ML estimates for known or invented materials (not first-principles results)

Ag2HgSe2SnTe2(100) surface (C2, monoclinic), from the bulk band edges
functional: ML-r2SCAN+rVV10
valence band maximum below the vacuum level: 5.00 eV

EuSi2/AlGaSb2 (110) metal-semiconductor junction
functional: ML-r2SCAN
energy per unit interface area: 0.12 J m⁻²

AsCrNa4O6 (C2, monoclinic)
functional: ML-r2SCAN+U, with HSE06's ε∞
ε(0): 9.2

Sc dissolved in Cu at 900 K
functional: ML-r2SCAN
ΔG_seg (bulk → GB): -0.78 eV

MoO6Ra2Sr (R-3, rhombohedral)
functional: ML-r2SCAN
average electron effective mass: 0.93 m_e

film of cubic SrZrO3 (110) on TlSbTe2 (10-11)
functional: ML-r2SCAN+rVV10
remark: this method failed a lab check
ideal work of separation (W_sep): 0.54 J m⁻²

CaLa(O2)2F (Cmcm)
functional: ML-r2SCAN
ε(0): 13.5

glassy Te0.61W0.27Ge0.08In0.04O2.25
functional: ML-r2SCAN+rVV10
remark: a learned potential made the glass
modulus of elasticity: 48.1 GPa

SrSnO3/RbNbO3 interface, coherently strained to (001)-oriented NaTaO3
functional: an ML model of a dielectric-dependent hybrid + spin-orbit coupling
remark: this method failed a lab check
conduction band step from SrSnO3 to RbNbO3: -1.18 eV

As3Ca2Th (C2/m, monoclinic)
functional: ML-r2SCAN+rVV10
E_form: -1.49 eV per atom

Si7SnTe8 (Fm-3m), (210) surface
functional: ML-r2SCAN+rVV10
γ_surf: 0.39 J m⁻²

ordered Hg0.5Zn0.5S (I-42d, tetragonal)
functional: ML-r2SCAN+rVV10
average electron effective mass: 0.124 m_e

Cs3GeS3Te (C2/m, monoclinic)
functional: ML-HSE06
clamped-ion dielectric permittivity ε(∞): 3.74

β-Al0.5In0.5GaO3/β-AlGaO3 interface, coherently strained to (−201)-oriented β-Al0.5Ga1.5O3
functional: an ML model of a dielectric-dependent hybrid + spin-orbit coupling
remark: this method failed a lab check
valence band step from β-AlGaO3 to β-Al0.5In0.5GaO3: 0.65 eV

cubic ZrO2 (110)/ScAlN2 (010) [wurtzite (10-10)]
functional: ML-r2SCAN+rVV10 with HSE06 band edges
valence band step from ScAlN2 to ZrO2: -1.64 eV

CuAs3O9 (P212121)
functional: ML-r2SCAN
hole effective mass m_p*: 8.7 m_e